# Predictions of a model fitted to DFT for real and hypothetical materials (not simulated directly)

With ML-r²SCAN, we obtain for YMnAu2Ga2 [P-3m1] a plasma energy of 4.73 eV.